Source of all values: a machine-learned model estimating the named method's output, not calculations or measurements. Some random noise has been added.

Applied to an interstitial B atom in the interfacial region of Ni3Si/Ge(110) (remark: an idealized interface), ML-predicted r2SCAN gives the segregation energy as -2.7 eV.
Turning to Hf at an interstitial site where ZrVSi (relaxed from COD 9008332) meets SiGe(110) (remark: an idealized interface), the ML-predicted r2SCAN segregation energy per atom (most stable interface position minus a position inside the semiconductor) amounts to about -2.7 eV.
ML-predicted r2SCAN predicts the best-site segregation energy for an interstitial Ru atom at the junction of Ni3Ge (Cu3Au type) and Si(001) (remark: an idealized interface) to be -1.9 eV.
For the As_Ge substitutional defect at the junction of Au and Ge(110) (remark: an idealized interface), ML-predicted r2SCAN gives the segregation energy (negative when the best interface site is more stable than a site inside the semiconductor) as -1.1 eV.
For substitutional Mg on the Si site where Sn meets Si(111) (remark: an idealized interface), the segregation energy expected from ML-predicted r2SCAN is -1.48 eV.
The ML-predicted r2SCAN data give the dopant segregation energy for a substitutional Se atom at the plane of contact between Ir and Ge(001) (remark: an idealized interface) as about -2.5 eV.
Note that the ML-predicted r2SCAN solute segregation energy (energy with the dopant at its preferred interface site less that with it in the semiconductor) for the Ti2AlN/Si(110) interface with the C_i defect (remark: an idealized interface) is -4.20 eV.
For interstitial Au at the interface between amorphous Si0.9Ge0.1O2 and Si(001) (remark: an idealized interface; a learned potential made the glass), the ML-predicted r2SCAN interface segregation energy is -1.7 eV.
When Al at an interstitial site at the interface that Si(001) forms with CuAl2 (relaxed from COD 9012196) (remark: an idealized interface) is treated with ML-predicted r2SCAN, the segregation energy (best interface site versus semiconductor bulk, negative values favour pile-up) is about -2.3 eV.
If ML-predicted r2SCAN is used for the Pt interstitial at the NiSi2/Si(110) interface (remark: an idealized interface), the resulting best-site segregation energy (interface minus semiconductor interior) is -1.4 eV.
